# Machine-learning estimates for real and hypothetical materials (not calculations)

[ML-DFT (r2SCAN)] Sn (I4/mmm), isolated Ga solute atom: heat of solution from its element = 0.34 eV
[ML-HSE06+SOC] AlAs0.875P0.125/ZnS0.25Te0.75 on Sn(110) (remark: this method failed a lab check): electron barrier from the first layer into the second = 0.19 eV